Surrogate-model predictions

AsGa, Cl–O complex (Cl_As–O_i) by ML-hybrid DFT (HSE06) => binding energy (positive if they attract) (between neutral defects) 0.54 eV
diamond cubic Si [Fd-3m], Te on Si's site next to interstitial Li by ML-predicted hybrid DFT (HSE06) (remark: shallow levels aren't counted) => transition level below conduction band (+2/+1) 0.8 eV
beta-Si3N4 [P63/m], Sc on Si's site next to Sn on Si's site by ML-estimated hybrid DFT (HSE06) (remark: shallow levels aren't counted) => transition level above valence band (-1/-3) 4.59 eV
GaN, Cu–Sc complex (Cu_Ga–Sc_Ga) by ML-estimated hybrid DFT (HSE06) (remark: shallow levels aren't counted) => transition level above valence band (0/-1) 0.71 eV
Al2O3 [R-3c], W migration by the vacancy mechanism, corundum, on Al's site, paired with a vacancy of Al, charge -2 by ML-estimated DFT (r2SCAN) => migration barrier 2.91 eV
monoclinic HfO2 [P21/c], Re on Hf's site next to interstitial N by ML-estimated hybrid DFT (HSE06) => binding energy (positive if they attract) (Re_Hf(+2) + N_i(0) → Re_Hf–N_i(+2)) 1 eV
SZn [F-43m, #216], Zn-vacancy-assisted migration of Zn-site Ta, zinc-blende, q=+1 by estimated hybrid DFT (HSE06) => migration barrier 1.86 eV
NiSi [Pnma], H migration by the interstitial mechanism, orthorhombic by estimated DFT (r2SCAN) => migration barrier 0.53 eV
3C-SiC [F-43m], Cd on Si's site next to interstitial Li by ML-predicted hybrid DFT (HSE06) => binding energy (positive if they attract) (Cd_Si(-2) + Li_i(+1) → Cd_Si–Li_i(-1)) 1.44 eV
Ge, B–Zn complex (B_Ge–Zn_Ge) by ML-hybrid DFT (HSE06) => binding energy (positive if they attract) (between neutral defects) -0.6 eV
cubic Y2O3 [Ia-3], Si on Y's site next to Zn on Y's site by ML-hybrid DFT (HSE06) => binding energy (positive if they attract) (Si_Y(+1) + Zn_Y(-1) → Si_Y–Zn_Y(0)) 0.82 eV
rutile GeO2 [P42/mnm, #136], Si–Sr complex (Si_Ge–Sr_Ge) by estimated hybrid DFT (HSE06) (remark: shallow levels aren't counted) => transition level above valence band (+1/0) 0.51 eV
tetragonal rutile O2Sn, Ag–La complex (Ag_Sn–La_Sn) by estimated hybrid DFT (HSE06) => binding energy (positive if they attract) (Ag_Sn(0) + La_Sn(-1) → Ag_Sn–La_Sn(-1)) 0.87 eV
ceria (CeO2) [Fm-3m], Sr on Ce's site next to interstitial Fe by estimated hybrid DFT (HSE06) => binding energy (positive if they attract) (Sr_Ce(-2) + Fe_i(0) → Sr_Ce–Fe_i(-2)) 0.4 eV
CaF2 [Fm-3m], Cu migration by the vacancy mechanism, fluorite-type, on Ca's site, paired with a vacancy of Ca, charge -3 by estimated DFT (r2SCAN) => migration barrier 1.66 eV
2H-WSe2 [P63/mmc], N on Se's site next to P on Se's site by ML-estimated hybrid DFT (HSE06) => binding energy (positive if they attract) (N_Se(0) + P_Se(-1) → N_Se–P_Se(-1)) 0.05 eV